Approximate values: calculated results with some random noise added.

With exchange and correlation described by approximate r²SCAN, the E_rel (Ga site, GaAs interior, main interface site = 0) for Ge replacing Al or Ga at the interface of Al₀.₂₅Ga₀.₇₅As grown on GaAs(001) (areal density 1.56 × 10¹⁴ cm⁻²) is 0.0 eV.
With exchange and correlation described by approximate r²SCAN, the ΔE_seg (Si₀.₇₅Ge₀.₂₅ bulk → interface) for Pb substituting for Ge or Si at the Si/Si₀.₇₅Ge₀.₂₅(001) interface (areal density 0.83 × 10¹⁴ cm⁻²) (remark: the alloy is an ordered stand-in) is -0.04 eV.
The approximate r2SCAN (Ansatz, on VASP's structure, k points: 4, spin orbit: False) value of the change in electron Schottky barrier height for In for Si in plane 2 (site 1, with 1 Ge and 3 Si as neighbours) at a contact of amorphous Ti0.33(Si,Ge)0.67 on Si0.5Ge0.5, sample 4 is 0.23 eV.
System: a vacancy of B next to a vacancy of N in h-BN (P63/mmc) (remark: the host may rearrange around v_B–v_N(+1)); functional: approximate HSE; (+1/0) donor level above the valence band: 0.35 eV.
The table lists the approximate HSE maximum E_saddle among steps that move the dopant for migration of the Sb_Ge–V_Ge pair in diamond-cubic Ge (Fd3̄m, charge state -2, unpaired electrons: 1) (remark: At the lowest form or the saddle a carrier is only weakly bound, and spreads over much of the supercell; The program warned of excitonic_instability at the lowest form or on the highest hop, so an electronic state may not be the lowest) as about 0.18 eV.
